# Predictions of a model fitted to DFT for materials that may not exist (not first-principles results)

Ca2AlIn2Cu3Hg4Te12 [P1]; ML-HSE06 with spin–orbit coupling; electron effective mass: 0.132 m0
Ag2CdP8 [P2_1/c, no. 14], (110) surface; ML-r²SCAN+rVV10; surface energy: 0.78 J m-2
La5LiS8 [I-4]; ML-DFT-r2SCAN (remark: without LO-TO splitting); highest optical phonon frequency at Γ: 298 cm-1
indium phosphide/In0.3125Ga0.6875As0.9375Sb0.0625 heterostructure on GaSb(001); ML-HSE06 with spin–orbit coupling (remark: this method failed a lab check); ΔEv (InP relative to In0.3125Ga0.6875As0.9375Sb0.0625): -0.52 eV
Zn2Ga2Se3O2 [P-3m1, no. 164]; ML-r²SCAN+rVV10; shear elastic modulus: 23.6 GPa
NaMo2O5 [C2/m, no. 12]; ML-DFT-r2SCAN; predicted E_gap: 0.00 eV
LiTi2N3 [Cmcm, no. 63], (001) surface; ML-DFT-r2SCAN; E_vac − E_VBM: 4.99 eV
TiRe/β-Ga2O3(-201); ML-r²SCAN with HSE06 band edges (remark: this method failed a lab check); ΦBn: -0.27 eV
amorphous Si0.5Ti0.23Ca0.16Al0.11O1.785; ML-r²SCAN+rVV10 (remark: a learned potential made the glass); modulus of elasticity: 75 GPa
Y2Pd4CuAs3 [R3m]; ML-DFT-r2SCAN; predicted E_gap: 0.00 eV
Cu7BiS4O8 [I-4c2, no. 120]; ML-r²SCAN and PBEsol+U; low-frequency dielectric constant: 19.3
Sr2CaSnS4 [P2/m]; ML-r²SCAN+rVV10; B0: 58 GPa
Na2ScF5 [Cmcm, no. 63]; ML-DFT-HSE06; predicted E_gap: 8.85 eV
PbTiO3/YIn0.75Lu0.25O3 on SrTiO3(001); an ML model of a dielectric-dependent hybrid with spin–orbit coupling (remark: this method failed a lab check); ΔEc (YIn0.75Lu0.25O3 relative to PbTiO3): 2.07 eV
Mn3Zn3W4O19 [C222_1, no. 20], (001) surface, from the bulk band edges; ML-DFT-HSE06; E_vac − E_VBM: 7.03 eV
Cd on amorphous HfO2 with 4.5 O/nm² between them; ML-DFT-r2SCAN (remark: a learned potential made the glass); work of adhesion Wad for rigid separation: 2.91 J m-2